Estimated by a model fitted to DFT

Formula & Symmetry & System & Method & Remark & Result \\
\hline
zircon-type ZrSiO4 & - & complex of substitutional W on the Zr sublattice and the O vacancy & ML-predicted HSE06 & - & complex binding energy for total charge +4 -0.98 eV \\
polar orthorhombic HfO2 & - & complex of substitutional F on the O sublattice and interstitial Cu & ML-HSE06 & shallow levels aren't counted & 0/-2 level relative to the VBM 5.25 eV \\
wurtzite GaN & P63mc & C on N's site next to F on N's site & estimated HSE06 & shallow levels aren't counted & ε(+1/-1) − E_V 3.03 eV \\
TaN & - & Zn_N–V_N complex, WC-type & estimated r2SCAN & - & migration energy 4.28 eV \\
diamond (C) & - & H atom at an interstitial site beside Co in place of one C atom & estimated HSE06 & - & pair binding energy for a Fermi level at mid-gap 2.12 eV \\
3C-GaP & - & nearest-neighbour pair of one Be atom in place of a host Ga atom and interstitial H & surrogate HSE06 & - & complex binding energy, Be_Ga(-1) + H_i(+1) → Be_Ga–H_i(0) 1.02 eV \\
rhombohedral LaAlO3 & - & Fe at a La site next to Sb replacing a La atom & surrogate HSE06 & shallow levels aren't counted & transition level above valence band (+1/-1) 3.2 eV \\
InP & F-43m & interstitial Au, q = +1, zinc-blende & ML-predicted r2SCAN & - & migration barrier 0.61 eV \\
wurtzite AlN & P63mc & Fe_Al-Zn_Al complex & estimated HSE06 & shallow levels aren't counted & position of the -1/-2 level above the VBM 3.99 eV \\
BeO & - & I(i) [+1], wurtzite & ML-r2SCAN & - & migration barrier 2.04 eV \\
bixbyite Y2O3 & - & Na_Y substitution next to yttrium at an oxygen site & ML-estimated HSE06 & shallow levels aren't counted & ε(+3/+1) above the valence band maximum 2.75 eV \\
baddeleyite (ZrO2) & - & one Cr atom in an interstitial position adjacent to substitutional Sc on the Zr site & estimated HSE06 & shallow levels aren't counted & (-1/-2) level measured from the valence band maximum 5.01 eV \\